1. Zr9Mo4Cu (space group P63/mmc): ML-r2SCAN meta-GGA interband part of Im ε(ω) at a photon energy of 0.5 eV 110
2. Sc₂BiRh₃ (space group P3): ML-r2SCAN meta-GGA interband part of Im ε(ω) at a photon energy of 0.5 eV 59
3. Cu3CoGa (space group Cmcm): ML-r2SCAN meta-GGA interband part of Im ε(ω) at a photon energy of 0.5 eV 70
4. Ti₅Ir₄Ga (space group P4/mmm): ML-r2SCAN meta-GGA interband part of Im ε(ω) at a photon energy of 0.5 eV 62
5. Y3ZnIn12FeCu8 (space group P-3): ML-r2SCAN meta-GGA interband part of Im ε(ω) at a photon energy of 0.5 eV 98
6. La2InGa2 (space group P4/mbm): ML-r2SCAN meta-GGA interband part of Im ε(ω) at a photon energy of 0.5 eV 45.3
7. HfVC (space group I-4): ML-r2SCAN meta-GGA interband part of Im ε(ω) at a photon energy of 0.5 eV 46
8. Ti₆TaRh₅ (space group Immm): ML-r2SCAN meta-GGA interband part of Im ε(ω) at a photon energy of 0.5 eV 79
9. SrYPd₄In₂ (space group P6̄m2): ML-r2SCAN meta-GGA interband part of Im ε(ω) at a photon energy of 0.5 eV 76
10. Tb₃Co₇Be₂ (space group R3̄m): ML-r2SCAN meta-GGA interband part of Im ε(ω) at a photon energy of 0.5 eV 82
11. Sr₆Mg₂₃C (space group Fm3̄m): ML-r2SCAN meta-GGA interband part of Im ε(ω) at a photon energy of 0.5 eV 124
12. LiMnMo (space group I4mm): ML-r2SCAN meta-GGA interband part of Im ε(ω) at a photon energy of 0.5 eV 35.2
13. Ta₁₆V₅Cr₄Ru₃ (space group Cmmm): ML-r2SCAN meta-GGA interband part of Im ε(ω) at a photon energy of 0.5 eV 92
14. AlIrSc₃ (space group P2₁/m): ML-r2SCAN meta-GGA interband part of Im ε(ω) at a photon energy of 0.5 eV 55
15. Fe₂₀Si₃B₆ (space group Fm3̄m): ML-r2SCAN meta-GGA interband part of Im ε(ω) at a photon energy of 0.5 eV 82
16. RuCuAuGa (space group Pmmm): ML-r2SCAN meta-GGA interband part of Im ε(ω) at a photon energy of 0.5 eV 33.3
17. La₂Mg₂Si (space group Cmmm): ML-r2SCAN meta-GGA interband part of Im ε(ω) at a photon energy of 0.5 eV 48
18. ordered NbTaHf₀.₅Zr₀.₅ (space group Ibam): ML-r2SCAN meta-GGA interband part of Im ε(ω) at a photon energy of 0.5 eV 129
19. CuV (space group Pnma): ML-r2SCAN meta-GGA interband part of Im ε(ω) at a photon energy of 0.5 eV 66
20. La₂Cu₄AuZr₃ (space group P4̄m2): ML-r2SCAN meta-GGA interband part of Im ε(ω) at a photon energy of 0.5 eV 81
21. Hf3Zr2Ni2 (space group C2/m): ML-r2SCAN meta-GGA interband part of Im ε(ω) at a photon energy of 0.5 eV 77
22. V₄Mo₃Sn (space group P4/mmm): ML-r2SCAN meta-GGA interband part of Im ε(ω) at a photon energy of 0.5 eV 89
23. La₂Pd₄SnAs₃ (space group P4̄m2): ML-r2SCAN meta-GGA interband part of Im ε(ω) at a photon energy of 0.5 eV 66
24. LaIrSn₃ (space group Pmn2₁): ML-r2SCAN meta-GGA interband part of Im ε(ω) at a photon energy of 0.5 eV 37.3
25. HfTaC₄ (space group Immm): ML-r2SCAN meta-GGA interband part of Im ε(ω) at a photon energy of 0.5 eV 32.9
26. MoRuGa (space group Pnma): ML-r2SCAN meta-GGA interband part of Im ε(ω) at a photon energy of 0.5 eV 41.2
27. Sr₂Ag₃Al₄Sn (space group P4̄m2): ML-r2SCAN meta-GGA interband part of Im ε(ω) at a photon energy of 0.5 eV 71
28. GdPt₅Al (space group P4/mmm): ML-r2SCAN meta-GGA interband part of Im ε(ω) at a photon energy of 0.5 eV 31.0
29. Ga2Ru3Cu (space group R-3m): ML-r2SCAN meta-GGA interband part of Im ε(ω) at a photon energy of 0.5 eV 76
30. Ga₄Pd₅V (space group P4/mmm): ML-r2SCAN meta-GGA interband part of Im ε(ω) at a photon energy of 0.5 eV 80
31. Al3As2Se2 (space group C2/m): ML-r2SCAN meta-GGA interband part of Im ε(ω) at a photon energy of 0.5 eV 4.9
32. TaRh₃Os₂ (space group P4/mmm): ML-r2SCAN meta-GGA interband part of Im ε(ω) at a photon energy of 0.5 eV 103